Estimates for ideal, clean interfaces

estimated r²SCAN+rVV10 gives cubic CaO(100) covered by tetragonal BaTiO3(110) a W_sep of 0.7 J m-2.
estimated r²SCAN+rVV10 gives fcc Pd(110) covered by bcc Ta(100) a W_sep of 5.2 J m-2.
estimated r²SCAN+rVV10 gives Pmn21 WTe2(001) on I4/m Nb4N5(100) a W_sep of 0.8 J m-2.
estimated r²SCAN+rVV10 predicts that Cmcm CaAg(001) on Fddd TiSi2(111) has a W_sep of 1.9 J m-2.
estimated r²SCAN+rVV10 gives cubic HfO2(111) covered by tetragonal Cu2ZnGeSe4(101) a W_sep of 0.7 J m-2.
estimated r²SCAN+rVV10 predicts that hexagonal Ta3AlC2(0001) covered by cubic SrHg(111) has a W_sep of 2.5 J m-2.
estimated r²SCAN+rVV10 gives rhombohedral InF3(01-12) covered by cubic ScAl3(110) (remark: this method failed a lab check: work of separation) a W_sep of 1.9 J m-2.
estimated r²SCAN+rVV10 gives orthorhombic Mo2C(101) covered by fcc Pt(100) a W_sep of 4.8 J m-2.
estimated r²SCAN+rVV10 predicts that hexagonal MoSe2(0001) covered by tetragonal Ta2Si(112) (remark: this method failed a lab check: work of separation) has a W_sep of 1.3 J m-2.
estimated r²SCAN+rVV10 predicts that fcc Co(110) covered by cubic TaC(100) has a W_sep of 2.8 J m-2.
estimated r²SCAN+rVV10 predicts that cubic LaMg2(111) covered by cubic Ir(111) has a W_sep of 4 J m-2.
estimated r²SCAN+rVV10 gives C2/m NbAs2(20-1) on R-3m SrNiF6(10-10) (remark: this method failed a lab check: work of separation) a W_sep of 1.5 J m-2.
estimated r²SCAN+rVV10 gives Pm-3m ZrRu(100) on P4/mmm MnAl(001) a W_sep of 4.6 J m-2.
estimated r²SCAN+rVV10 gives orthorhombic TiSi(001) covered by L10 MnPt(110) a W_sep of 3.3 J m-2.
estimated r²SCAN+rVV10 predicts that orthorhombic BaZnF4(010) covered by tetragonal NbP(001) (remark: this method failed a lab check: work of separation) has a W_sep of 0.9 J m-2.
estimated r²SCAN+rVV10 gives tetragonal InBi(001) covered by tetragonal Nb5Si3(100) a W_sep of 2.3 J m-2.
estimated r²SCAN+rVV10 predicts that hexagonal Ru(10-10) covered by hexagonal Pd2Si(10-10) has a W_sep of 4 J m-2.
estimated r²SCAN+rVV10 predicts that fluorite-type HgF2(100) covered by chalcopyrite CaGeN2(001) has a W_sep of 2.9 J m-2.
estimated r²SCAN+rVV10 gives pyrite-type PdAs2(110) covered by CrB-type NiB(010) a W_sep of 1.7 J m-2.
estimated r²SCAN+rVV10 predicts that orthorhombic Cu2GeTe3(101) covered by fcc Pd(111) has a W_sep of 2.3 J m-2.
estimated r²SCAN+rVV10 gives hexagonal Pt2Si3(0001) covered by orthorhombic Ag3Sn(100) a W_sep of 1.9 J m-2.
estimated r²SCAN+rVV10 gives cubic ScF3(100) covered by cubic ScS(100) (remark: this method failed a lab check: work of separation) a W_sep of 0.5 J m-2.
estimated r²SCAN+rVV10 predicts that γ′-Cu3Al(001) covered by TiSi2(010) (Fddd) has a W_sep of 2.7 J m-2.
estimated r²SCAN+rVV10 predicts that P21/m MoTe2(001) on Pm-3m NdZn(100) has a W_sep of 1.6 J m-2.